Approximate values from a learned model for materials that may not exist (not simulated directly).

Calculations on cubic RuAl(100) on a SiC(110) (F-43m) substrate with ML-r²SCAN+rVV10 (remark: this method failed a lab check) yield a work of separation of 5.01 J/m². With ML-r²SCAN+rVV10, we obtain for Pm-3m CoAl(110) on Fm-3m Ir(100) (remark: this method failed a lab check) a work of separation of 5.41 J/m². Calculations on hexagonal Nb3S4(10-10) on a cubic BaO(100) substrate with ML-r²SCAN+rVV10 (remark: this method failed a lab check) yield a work of separation of 1.36 J/m². With ML-r²SCAN+rVV10, we obtain for orthorhombic AgCd2GaS4(100) on a cubic ScNi2(111) substrate (remark: this method failed a lab check) a work of separation of 2.72 J/m².